Rough figures, taken from calculations and perturbed at random

Y2O3 in Ia-3, migration of interstitial As, bixbyite, charge +3
functional: approximate HSE06
activation energy for migration (in all three dimensions): 2 eV

TiN in Fm-3m, W migration by the vacancy mechanism, rock-salt, on Ti's site, paired with a vacancy of Ti
functional: approximate r2SCAN
migration enthalpy (in all three dimensions): 4.49 eV

GaP in F-43m, mobile interstitial B [-1], zinc-blende
functional: approximate r2SCAN
migration barrier (in all three dimensions): 1.03 eV

In2O3 in Ia-3, interstitial Mo atoms in the +6 charge state, bixbyite
functional: approximate HSE06
remark: r2SCAN's barrier changed by -0.56 eV from the smaller supercell to the larger, so it may not be converged in the cell's size; In r2SCAN another form that isn't compact lies up to 0.7 eV below the one that the barrier counts from; The lowest form's or the saddle's largest moves, in the smaller cell and then in HSE06, add up to over 0.8 Å, so HSE06's value is less sure
migration energy (in all three dimensions): 1.77 eV

β-Si3N4, C(i), q = -2
functional: approximate HSE06
migration energy (along [0 0 1]): 2.14 eV

NiSi, W on Ni moving with a neighbouring V_Ni, orthorhombic
functional: approximate r2SCAN
migration barrier (along [0 1 0]): 2.02 eV

Ti, substitutional Zr on the Ti sublattice diffusing with a Ti vacancy, hcp
functional: approximate r2SCAN
activation energy for migration (in all three dimensions): 0.78 eV

CaF2 in Fm-3m, migration of interstitial Ag, fluorite-type, charge 0, unpaired electrons: 1
functional: approximate HSE06
energy barrier for diffusion (excluding formation) (in all three dimensions): 0.53 eV

Ga2O3 in C2/m, +3 state of La_i, β-phase
functional: approximate HSE06
remark: r2SCAN's barrier changed by +0.32 eV from the smaller supercell to the larger, so it may not be converged in the cell's size; In r2SCAN a form with the displaced host atom further from the guest, or the host further rearranged, lies up to 0.8 eV below the lowest compact form; The r2SCAN search in 90 sites also met a path whose top is at only about 1.1 eV
migration energy (along [0 1 0]): 1.7 eV

rutile TiO2, vacancy-assisted Zr on Ti sites (with V_Ti) carrying total charge -4
functional: approximate r2SCAN
activation energy for migration (along [0 0 1]): 2.38 eV

GaN, In(i), q = +3, wurtzite
functional: approximate HSE06
remark: In r2SCAN a form with the displaced host atom further from the guest, or the host further rearranged, lies up to 0.3 eV below the lowest compact form
rate-limiting migration barrier (within the (0 0 1) plane): 0.97 eV

zinc-blende CdTe, Br interstitial in the +1 charge state
functional: approximate r2SCAN
migration energy (in all three dimensions): 0.6 eV

AlAs in F-43m, migration of interstitial helium, zinc-blende, charge 0
functional: approximate r2SCAN
migration barrier (in all three dimensions): 0.66 eV

SiGe, interstitial Hf in the 0 charge state, ordered zinc-blende, unpaired electrons: 2
functional: approximate r2SCAN
remark: If the spin changes on the way, to 0 unpaired electrons, the barrier in HSE06 could be as low as 1.75 eV
migration energy (in all three dimensions): 1.96 eV

zinc-blende BAs, interstitially diffusing Cl [-1]
functional: approximate r2SCAN
migration barrier (in all three dimensions): 1.66 eV

rutile GeO2, Hf_Ge–V_Ge pair in charge state -4
functional: approximate HSE06
migration enthalpy (along [1 1 0]): 3.29 eV